| formula | space group | method | result |
|---|---|---|---|
| C<sub>2</sub>H<sub>8</sub>ClN<sub>5</sub>O | P-1 | ML-r²SCAN+rVV10 | ∂E<sub>g</sub>/∂p -19 meV/GPa |
| Nd<sub>5</sub>CdTe<sub>4</sub> | I4/m | ML-r²SCAN+rVV10 | mass per unit volume 7.04 g/cm³ |